Crystal; Space group; Functional; Estimated E_gap [eV]
MnWO4; C2/c; ML-hybrid DFT (HSE06); 3.34
Ra2MgUO6; Fm-3m; ML-hybrid DFT (HSE06); 3.87
LiScTe2; No. 115; ML-hybrid DFT (HSE06); 2.47
B2H6Ra; No. 160; ML-G0W0 with spin-orbit coupling; 6.63
Br17Cl2CsNa12Zn3; No. 2; ML-hybrid DFT (HSE06); 5.00
LaNiO3Rb; No. 12; ML-hybrid DFT (HSE06); 3.44
Br4KMgRb; No. 11; ML-hybrid DFT (HSE06); 5.23
AgAsS2; Pnma; ML-hybrid DFT (HSE06); 1.73